Surrogate-model predictions

[ML-predicted r2SCAN+rVV10] F-43m ZnTe(110)/P2_1/m HfSe3(001) interface: work of separation W_sep = 0.2 J/m2
[ML-predicted r2SCAN+rVV10] R-3m PtCoO2(0001) on Fm-3m PbS(111) (remark: this method failed a lab check: work of separation): work of separation W_sep = 1.84 J/m2
[ML-predicted r2SCAN+rVV10] Pmmn RuB2(110) on I4/mmm SnF4(001) (remark: this method failed a lab check: work of separation): work of separation W_sep = 0.81 J/m2
[ML-predicted r2SCAN+rVV10] R-3m B6O(01-12)/Pna2_1 CdP2(010) interface: work of separation W_sep = 1.65 J/m2
[ML-predicted r2SCAN+rVV10] Fd-3m MgAl2O4(100)/R-3m NaYS2(10-14) interface: work of separation W_sep = 1.44 J/m2
[ML-predicted r2SCAN+rVV10] P6/mmm NbAu2(11-20) on Fd-3m LaNi2(100): work of separation W_sep = 3.36 J/m2
[ML-predicted r2SCAN+rVV10] Pnna BiNbO4(100)/Pmc2_1 ScAlN2(100) [wurtzite (11-20)] interface: work of separation W_sep = 2.5 J/m2
[ML-predicted r2SCAN+rVV10] Pm-3n Cr3Si(110) on P-6m2 ZrTe(10-11): work of separation W_sep = 3.5 J/m2
[ML-predicted r2SCAN+rVV10] I4/mmm NbPd3(101)/Pnma Sb2S3(100) interface (remark: this method failed a lab check: work of separation): work of separation W_sep = 3.02 J/m2
[ML-predicted r2SCAN+rVV10] P4/nmm BaHCl(101)/F-43m GaP(110) interface: work of separation W_sep = 0.52 J/m2
[ML-predicted r2SCAN+rVV10] Pmmn Ag3Sn(001)/P-3m1 Ho2O2Se(01-11) interface (remark: this method failed a lab check: work of separation): work of separation W_sep = 0.78 J/m2
[ML-predicted r2SCAN+rVV10] I-4 Ni3P(110)/Fm-3m PtIn2(110) interface: work of separation W_sep = 2.14 J/m2
[ML-predicted r2SCAN+rVV10] Fm-3m Co2MnGa(110)/P6/mmm YB2(10-11) interface: work of separation W_sep = 3.23 J/m2
[ML-predicted r2SCAN+rVV10] Pm-3m RuAl(110) on Fm-3m TbTe(100): work of separation W_sep = 2.1 J/m2
[ML-predicted r2SCAN+rVV10] Mg(0001) coating on Si3N4(0001) (α-silicon nitride structure) (remark: this method failed its lab check): work of separation W_sep = 1.69 J/m2
[ML-predicted r2SCAN+rVV10] Fm-3m ThN(100)/P2_1/m MoTe2(001) interface: work of separation W_sep = 1.37 J/m2
[ML-predicted r2SCAN+rVV10] Pm-3m LaSn3(100)/I-4 Cu2ZnSnS4(100) interface (remark: this method failed a lab check: work of separation): work of separation W_sep = 1.49 J/m2
[ML-predicted r2SCAN+rVV10] P4/mmm BaNb4O6(001)/I4/mmm Sr4As2O(001) interface (remark: this method failed a lab check: work of separation): work of separation W_sep = 1.63 J/m2
[ML-predicted r2SCAN+rVV10] P4/mmm MnIr(110)/P6_3/mmc Be(0001) interface: work of separation W_sep = 4.27 J/m2
[ML-predicted r2SCAN+rVV10] Fm-3m NbN(100)/Fm-3m ScSe(100) interface: work of separation W_sep = 1.08 J/m2
[ML-predicted r2SCAN+rVV10] Im-3m Ra(110) on Pm-3n W(100): work of separation W_sep = 1.95 J/m2
[ML-predicted r2SCAN+rVV10] Pm-3n Mo3Ge(100) on R32 Ni3S2(10-11): work of separation W_sep = 2.86 J/m2
[ML-predicted r2SCAN+rVV10] Im-3m Cs(110)/Pnma MgB4(101) interface (remark: this method failed a lab check: work of separation): work of separation W_sep = 0.75 J/m2
[ML-predicted r2SCAN+rVV10] Cmcm Pd3Te2(010)/Pm-3m ZrIr3(100) interface: work of separation W_sep = 3.43 J/m2